Machine-learning estimates, not calculations

baddeleyite-type hafnia, S_{O}-C_{Hf}
functional: ML-predicted HSE06
remark: shallow levels aren't counted
trap level E_t − E_v (2+/0): 2.24 eV

tetragonal SrTiO3 in I4/mcm, Ba on Sr's site next to Si on O's site
functional: ML-HSE06
remark: shallow levels aren't counted
trap level E_t − E_v (0/−): 2.74 eV

β-Si3N4 in P63/m, Ta on Si's site next to a vacancy of Si
functional: ML-estimated HSE06
remark: shallow levels aren't counted
trap level E_t − E_v (−/2−): 2.63 eV

α-quartz SiO2 in P3221, Na on Si's site next to interstitial C
functional: ML-HSE06
remark: shallow levels aren't counted
trap level E_t − E_v (+/0): 2.85 eV